{"formula": "InGa3N4", "sg": "P3m1", "case": "Mg replacing Ga", "xc": "ML-DFT-HSE06", "remark": "further charges may be stable", "(1-/0) CTL above the VBM [eV]": 0.1}
{"formula": "MgHgSe2", "sg": "Pmn2_1", "case": "Li replacing Mg", "xc": "ML-DFT-HSE06", "remark": "further charges may be stable", "(1-/0) CTL above the VBM [eV]": 0.1}
{"formula": "K6Na3AlSb4", "sg": "P6_3/mmc", "case": "N replacing Sb", "xc": "ML-DFT-HSE06", "remark": "further charges may be stable", "(1-/0) CTL above the VBM [eV]": 1.5}
{"formula": "SnGeS3", "sg": "P2_1/c", "case": "Al replacing Ge", "xc": "ML-r2SCAN+rVV10 with HSE06 band edges", "remark": "further charges may be stable", "(1-/0) CTL above the VBM [eV]": 0.2}